Estimates, from a fitted model

# ML-estimated band gap [electron-volts]; ML-estimated melting point [kelvins]
Tl0.23Ge0.77Te: 0.63 758
Cl0.95I0.05: 2.77 244
Rb0.25Ag0.75TbSe2: 1.73 1446
NbCoS4: 0.73 1292
LaIn3Se6: 1.06 1258
Te0.94Se0.06: 0.38 661
Ag2TeSe3: 1.21 704
K4Ti3Se14: 1.46 876